BaIn<sub>4</sub>Ga<sub>8</sub>O<sub>19</sub> in P6<sub>3</sub>/mmc by ML-HSE06 → refractive index 1.9
W<sub>3</sub>Se<sub>2</sub>S<sub>14</sub> in P1 by ML-HSE06 → refractive index 2.4